ML estimates

When Sr2CrMoO6 (C2/m) is calculated with ML-r2SCAN+U (remark: without LO-TO splitting), the highest optical phonon frequency at Γ is 816 cm⁻¹.
When LiInSeS (Cc) is calculated with ML-r2SCAN+rVV10 (remark: without LO-TO splitting), the highest optical phonon frequency at Γ is 383 cm⁻¹.
We ran ML-r2SCAN+U on CaNi4O5 (Immm) (remark: without LO-TO splitting) and found that its highest optical phonon frequency at Γ is 558 cm⁻¹.
When Mn4O(PO4)2 (P21/c) is calculated with ML-r2SCAN+U (remark: without LO-TO splitting), the highest optical phonon frequency at Γ is 1140 cm⁻¹.
We ran ML-r2SCAN meta-GGA on Sr3B6O11F2 (P21) (remark: without LO-TO splitting) and found that its highest optical phonon frequency at Γ is 1429 cm⁻¹.
When FrLiMn2FeF9 (P-31c) is calculated with ML-r2SCAN+U (remark: without LO-TO splitting), the highest optical phonon frequency at Γ is 538 cm⁻¹.
We ran ML-r2SCAN meta-GGA on MgZn2CdO4 (C2/m) (remark: without LO-TO splitting) and found that its highest optical phonon frequency at Γ is 560 cm⁻¹.
We ran ML-PBEsol+U on ScOF (Pmn21) (remark: without LO-TO splitting) and found that its highest optical phonon frequency at Γ is 653 cm⁻¹.